Estimated by a model fitted to DFT

Task: estimate the ML-estimated r2SCAN+rVV10 result for W2B(101) (I4/mcm) grown on Nb2Se(001) (C2/m).
Answer: work of separation 2.54 J/m2

Task: estimate the ML-estimated r2SCAN+rVV10 result for LaPt2(110) (Fd-3m) grown on BAs(110) (F-43m) (remark: this method failed a lab check: work of separation).
Answer: work of separation 2.16 J/m2

Task: estimate the ML-estimated r2SCAN+rVV10 result for Fdd2 Y3Ge5(001) on Pm-3m ScPd3(100).
Answer: work of separation 3.69 J/m2

Task: estimate the ML-estimated r2SCAN+rVV10 result for MoP(0001) (P-6m2) grown on TiGe2(010) (Fddd).
Answer: work of separation 4.1 J/m2

Task: estimate the ML-estimated r2SCAN+rVV10 result for TaSi2(10-11) (P6_422) grown on LaPt2(111) (Fd-3m).
Answer: work of separation 3.32 J/m2

Task: estimate the ML-estimated r2SCAN+rVV10 result for TiIr3(110) (Pm-3m) grown on NaInS2(10-14) (R-3m) (remark: this method failed a lab check: work of separation).
Answer: work of separation 2.06 J/m2

Q: What does ML-estimated r2SCAN+rVV10 give for RuSi(110) with a Pt(111) overlayer (remark: this method has passed no lab check, and failed one on pairs that react)?
A: The work of separation is 4 J/m2.

Q: What does ML-estimated r2SCAN+rVV10 give for V(110) (Im-3m) grown on YSi2(10-10) (P6/mmm)?
A: The work of separation is 3.9 J/m2.

Task: estimate the ML-estimated r2SCAN+rVV10 result for VB(001) (Cmcm) grown on Pd20Te7(01-12) (R-3).
Answer: work of separation 3.45 J/m2

Task: estimate the ML-estimated r2SCAN+rVV10 result for Ti2O3(11-20) (R-3c) grown on NbC(100) (Fm-3m).
Answer: work of separation 1.22 J/m2

Q: What does ML-estimated r2SCAN+rVV10 give for Be(0001) (P6_3/mmc) grown on Au(100) (Fm-3m)?
A: The work of separation is 3.01 J/m2.

Task: estimate the ML-estimated r2SCAN+rVV10 result for HfS3(001) (P2_1/m) grown on Cs2S(100) (Pnma).
Answer: work of separation 0.33 J/m2

Q: What does ML-estimated r2SCAN+rVV10 give for YNi2(111) (Fd-3m) grown on LaCu2(0001) (P6/mmm)?
A: The work of separation is 2.94 J/m2.

Task: estimate the ML-estimated r2SCAN+rVV10 result for Y4C5(010) (Pbam) grown on YbHg(110) (Pm-3m).
Answer: work of separation 2.1 J/m2

Q: What does ML-estimated r2SCAN+rVV10 give for R-3m HgIn(01-12) on Fm-3m Co2MnSn(111)?
A: The work of separation is 2.65 J/m2.

Task: estimate the ML-estimated r2SCAN+rVV10 result for MoB2(01-12) (R-3m) grown on YF3(010) (Pnma) (remark: this method failed a lab check: work of separation).
Answer: work of separation 0.67 J/m2